Surrogate-model predictions

## Fd-3m LuIr2(111) on R-3m SmSI(0001)
surrogate r2SCAN+rVV10 results
remark: this method failed a lab check: work of separation
work of separation: 0.9 J/m²

## orthorhombic TiSi(110)/tetragonal Y$_{2}$BiO$_{2}$(101) interface
surrogate r2SCAN+rVV10 results
work of separation: 1.4 J/m²